Rough figures, taken from calculations and perturbed at random

We ran approximate HSE06 on the S_O-Sc_Hf complex in m-HfO2 (remark: a level of S_O–Sc_Hf may be missing) and found that its neutral binding energy is 1.6 eV.